BaSr3Ga8S16 (Cccm) / ML-r2SCAN+rVV10 shifted to the HSE06 gap / refractive index at 589 nm (along c): 2.30
pyrochlore Sm₂Tc₂O₇ / ML-r2SCAN shifted to the HSE06 gap / efficiency of an ideal solar cell 0.5 μm thick by direct absorption: 4.2 %
CaLa(O₂)₂F (Cmcm), at a temperature of 300 K / ML-r2SCAN meta-GGA / heat capacity weighted anharmonic linewidth percent of frequency: 4.72
YbIr₃B₂ (P6/mmm) / ML-r2SCAN meta-GGA / net magnetic moment: 0.001 μB/atom
NiThN₂ (P4/mmm) / ML-r2SCAN meta-GGA / cohesive energy: 6.11 eV/atom
Y₄AlZn₂Fe₄Pt (Ibam) / ML-r2SCAN meta-GGA / permittivity at 633 nm (ε1): -3.4
Li₃Sc₂AcS₆ (C2/m) / ML-r2SCAN shifted to the HSE06 gap / Abbe number: 12.8
AlMo₆Se₈ (R-3) / ML-r2SCAN meta-GGA / elastic constant (C33): 153 GPa
Y10Mg5Co3Pb5N2 (C2/m) / ML-r2SCAN+rVV10 / states at Fermi level with spin-orbit coupling: 0.356 per eV per atom
amorphous titanium tungsten oxide (W/(Ti+W) = 0.1) / ML-r2SCAN with HSE06's shift (remark: a learned potential made the glass; this method failed a lab check) / refractive index at 633 nm: 2.389
V₂Mg (I4/mmm) / ML-r2SCAN meta-GGA / reflectance (550 nm): 57.2 %
Sc₅Pd₄Al (P4/mmm) / ML-r2SCAN meta-GGA / mean interband ε2 from 800 to 2500 nm: 22.9
CaYInCl₆ (P-31c) / ML-HSE06 hybrid DFT / predicted least direct gap: 4.53 eV
KRbIn₂As₄O₁₄ (Pmc2₁), at a temperature of 300 K / ML-r2SCAN meta-GGA / median speed (heat carriers): 1.67 km/s
Ca₃Ga₄O₉ (Cmm2) / ML-r2SCAN + spin-orbit coupling / valence spin splitting: 0.06 meV
cubic Rb₂O(110) grown on rhombohedral CdCl₂(0001) / ML-r2SCAN+rVV10 / shortest distance across: 3.22 Å